compound & space group & case & method & remark & result \\
\hline
orthorhombic Tm$_7$LaH$_8$SeO$_7$ & Fdd2 & - & ML-DFT (r2SCAN) & without LO-TO splitting & highest zone-center phonon frequency 1487 cm-1 \\
Cu$_3$La$_3$Pt & Imm2, No. 44 & - & ML-DFT (r2SCAN) & - & bulk modulus 63 GPa \\
CdP & Pbca & temperature: 300 & ML-DFT (r2SCAN) & - & mean lattice thermal conductivity with one isotope of each element at 300 K by the Boltzmann equation in r2SCAN 2.67 W/(m K) \\
LuO$_6$Sc$_3$ & I4$_1$/amd, No. 141 & - & ML-DFT (r2SCAN) & - & electronic permittivity 4.12 \\
CuGeLa$_3$S$_7$ & P6$_3$, No. 173 & V$_{Cu}$, under the most favorable growth conditions for the defect & ML-r2SCAN with HSE06 band edges & further charges may be stable & formation energy with Fermi level in mid gap 0.02 eV \\
ZnWSiO$_x$ glass (Zn:W:Si = 82:9:9) & - & - & ML-r2SCAN+rVV10 & a learned potential made the glass & Young's modulus 83 GPa \\
CuTa$_2$V & P4/mmm, No. 123 & - & ML-DFT (r2SCAN) & - & formation energy 0.05 eV/atom \\
BaCaCu2O4 & P4/mmm & (110) surface, from the bulk band edges & ML-r2SCAN+U & - & ionization energy 4.57 eV \\
GeO$_6$Pt$_2$ & C2/m, No. 12 & V$_{Pt}$ & ML-r2SCAN+rVV10 with HSE06 band edges & further charges may be stable & transition level above valence band (+1/0) 0.91 eV \\
AlCu$_2$GaS$_2$Se$_2$ & C2, No. 5 & Si$_{Al}$ & ML-hybrid DFT (HSE06) & further charges may be stable & transition level above valence band (0/-1) 2.02 eV \\
amorphous Ge19Sb7As3Se71 & - & - & ML-DFT (r2SCAN) & a learned potential made the glass & static dielectric constant 9.8 \\
Sr$_3$Mn in contact with a-SiO$_2$ & - & - & ML-DFT (r2SCAN) & a learned potential made the glass; this method failed a lab check & effective work function 2.91 eV \\
Fe$_3$Ga$_2$In$_2$Mn$_3$O$_{12}$ & P-1, No. 2 & - & ML-DFT (r2SCAN) & - & mean electron effective mass 0.34 m_e \\
amorphous Ta0.7Si0.3O1.43N0.61 on monolayer MoTe2 & - & - & ML-r2SCAN with hybrid band edges & a learned potential made the glass; this method failed a lab check & electron barrier 0.38 eV \\
Zn3Ni15Sn4BiSb3 & P4/nmm & - & ML-DFT (r2SCAN) & - & phonon-limited resistivity at 300 K 24.0 μΩ cm \\
(001) BN$_2$Ti$_4$ surface & Cmcm, No. 63 & - & ML-DFT (r2SCAN) & - & work function 3.66 eV \\
O$_6$Rh$_2$W & P312, No. 149 & - & ML-hybrid DFT (HSE06) & - & estimated band gap 1.93 eV \\
(100) HfNi$_2$Ta$_3$ surface & Fmm2, No. 42 & - & an ML model of the study of adsorption in HSE06+D4 (starting from r2SCAN's structures) & - & adsorption energy of S by HSE06+D4 -3.77 eV \\
interface of GaAs with Si$_{0.34375}$Ge$_{0.5625}$Sn$_{0.09375}$ on a (110) Ge substrate & - & - & ML-HSE06+SOC & this method failed a lab check & electron barrier from the first layer into the second -0.07 eV \\
monolayer HfSe2 on TaSe2 & - & - & ML-r2SCAN+rVV10 & - & unrelaxed work of separation 0.26 J/m² \\
indium tin gallium oxide glass (In$_{0.57}$Sn$_{0.29}$Ga$_{0.14}$O$_{1.645}$) & - & - & ML-r2SCAN+rVV10 & a learned potential made the glass & formation energy -1.80 eV/atom \\
In0.8125Ga0.1875As/In0.9375Ga0.0625As on InP(001) & - & - & ML-HSE06+SOC & this method failed a lab check & hole barrier from the first layer into the second -0.04 eV \\
single-layer GeS/RuO$_2$(110) interface & - & - & ML-r2SCAN+rVV10 with HSE06 band edges & this method failed a lab check & electron barrier 1.50 eV \\
interface between CuS$_2$ and AlSb(110) & - & - & ML-DFT (r2SCAN) & - & interface energy -0.63 J/m² \\
P63/mmc Na3As(0001) on F-43m BN(110) & - & - & ML-r2SCAN+rVV10 & this method failed a lab check & work of separation 0.41 J/m² \\
TiHfTaO$_x$ glass (Ti:Hf:Ta = 68:17:15) & - & - & ML-r2SCAN with HSE06's shift & a learned potential made the glass; this method failed a lab check & estimated Tauc gap 4.13 eV \\
film of Fe(110) on Y$_2$Si$_2$O$_7$(110) (thortveitite structure) & - & - & ML-r2SCAN+rVV10 with HSE06 band edges & - & electron barrier 2.20 eV \\
W-B-O-N glass (cation ratio W:B = 80:20, N/(N+O) = 0.36) & - & - & ML-r2SCAN with HSE06's shift & a learned potential made the glass; this method failed a lab check & estimated Tauc gap 3.15 eV \\
MnGa2S4 & Pna21 & S vacancy & ML-r2SCAN+rVV10 with HSE06 band edges & further charges may be stable & transition level above valence band (0/-1) 2.51 eV \\
Fm-3m Co2FeGa(111) on P42/mnm SnO2(100) & - & - & ML-r2SCAN+rVV10 & this method failed a lab check & work of separation 2.37 J/m² \\
Ga–As–Sb–Se glass (7 at.% Ga, 12 at.% As, 6 at.% Sb and 75 at.% Se) & - & - & ML-r2SCAN+rVV10 & a learned potential made the glass & density 4.53 g/cm³ \\
sodium bismuth sulfide & Fd-3m, No. 227 & - & ML-r2SCAN+rVV10 & - & static dielectric constant 59.7 \\